Rough figures, taken from calculations and perturbed at random.

Q: What is the approximate HSE06 hybrid DFT energy at the substitutional site in the second Ge atomic layer relative to the main interface site for Br_i at the Ge/Si(110) heterointerface (2D concentration of 1.59×10¹⁴ atoms per cm²) (remark: another sort of site lies lower)? A: -0.27 eV.
For Ta5Sb4 on Si(111) (remark: this method failed its lab check), the Φ_Bp expected from approximate r2SCAN with HSE06 band edges is 0.44 eV.
Note on a vertical WSeS/Mo₀.₇₅W₀.₂₅S₂ heterostructure of monolayers: CBO (WSeS relative to Mo₀.₇₅W₀.₂₅S₂) with approximate r2SCAN+rVV10 with HSE06 band edges is about 0.3 eV.
For the VBO (Mo₀.₂₅W₀.₇₅Se₂ relative to MoTeS) of a vertical MoTeS/Mo₀.₂₅W₀.₇₅Se₂ heterostructure of monolayers (remark: this method failed a lab check: barrier for holes), approximate r2SCAN+rVV10 with HSE06 band edges yields about 1.10 eV.
System: a Lu–F defect pair (Lu_Hf–F_O) in monoclinic HfO₂; functional: approximate r2SCAN meta-GGA; lowest total energy found for defects 4.28 Å apart minus that of the nearest pair in the 0 charge state: 0.27 eV.
For largely disordered BeTa on amorphous HfO2 with 2 O/nm² between them (remark: a learned potential made the glass), we find the approximate r2SCAN meta-GGA unrelaxed interfacial separation energy per unit area to be about 3.60 J m⁻².
